Machine-learning estimates, not calculations

Cu(110)/CaAg(010) interface by estimated r2SCAN+rVV10 → work of separation (WoS) 2.11 J/m²
Sr(001) on PbO(001) (litharge structure) by estimated r2SCAN+rVV10 (remark: this method failed a lab check: a work of adhesion's change between two substrates) → interfacial cleavage energy 0.4 J/m²
Y2BiO2(101)/CaMoO4(001) interface by estimated r2SCAN+rVV10 (remark: this method failed a lab check: work of separation) → work of separation (WoS) 1.08 J/m²
AlN(11-20)/ScAl3N4(010) [wurtzite (11-20)] interface by estimated r2SCAN+rVV10 → work of separation (WoS) 4.61 J/m²
Ag(001)/PtSi(011) (MnP structure) stack by estimated r2SCAN+rVV10 (remark: this method has passed no lab check, and failed one on pairs that react) → interfacial cleavage energy 2.17 J/m²
Au(100)/KSnAs(10-10) interface by estimated r2SCAN+rVV10 (remark: this method failed a lab check: work of separation) → work of separation (WoS) 1.22 J/m²
Hf(10-11)/BiOI(001) interface by estimated r2SCAN+rVV10 (remark: this method failed a lab check: work of separation) → work of separation (WoS) 0.87 J/m²
Fm-3m HfO2(110) on Cmcm Al2TiO5(010) by estimated r2SCAN+rVV10 → work of separation (WoS) 1.21 J/m²
NdCd(110)/RuO2(101) interface by estimated r2SCAN+rVV10 → work of separation (WoS) 3.68 J/m²
BaAl2O4(0001)/LiTa3O8(010) interface by estimated r2SCAN+rVV10 → work of separation (WoS) 1.73 J/m²
BaAl2O4(0001)/AgCoO2(0001) interface by estimated r2SCAN+rVV10 → work of separation (WoS) 1.27 J/m²
Cmcm CaTi2O4(001) on Fm-3m LaSb(100) by estimated r2SCAN+rVV10 → work of separation (WoS) 1.68 J/m²
FeAl3Si2(100)/CuSe2(101) interface by estimated r2SCAN+rVV10 → work of separation (WoS) 1.55 J/m²
Li2PdO2(011)/RbTmO2(0001) interface by estimated r2SCAN+rVV10 → work of separation (WoS) 0.39 J/m²
DyH2(111)/SrSiO3(10-1) interface by estimated r2SCAN+rVV10 (remark: this method failed a lab check: work of separation) → work of separation (WoS) 0.83 J/m²
CuPd(110)/LaAlO3(10−10) (rhombohedral perovskite structure) stack by estimated r2SCAN+rVV10 (remark: this method failed a lab check: a work of adhesion's change between two substrates) → interfacial cleavage energy 1.15 J/m²
Sr2Nb5O9(001)/Ag2SiS3(001) interface by estimated r2SCAN+rVV10 (remark: this method failed a lab check: work of separation) → work of separation (WoS) 0.9 J/m²
LaSF(001)/SrSnO3(010) interface by estimated r2SCAN+rVV10 → work of separation (WoS) 1.6 J/m²
Im-3m Nb(110) on R-3m SrZrN2(10-14) by estimated r2SCAN+rVV10 (remark: this method failed a lab check: work of separation) → work of separation (WoS) 1.8 J/m²
Ir(111)/Nb4N5(001) interface by estimated r2SCAN+rVV10 → work of separation (WoS) 2.97 J/m²
Nb21S8(100)/Y5Ge3(10-10) interface by estimated r2SCAN+rVV10 → work of separation (WoS) 2.63 J/m²
TiN(100)/Mg(10-11) interface by estimated r2SCAN+rVV10 → work of separation (WoS) 1.59 J/m²
Ru(0001)/Lu(10-11) interface by estimated r2SCAN+rVV10 → work of separation (WoS) 4.17 J/m²
Lu2O3(110)/Sc2O3(110) interface by estimated r2SCAN+rVV10 → work of separation (WoS) 2.92 J/m²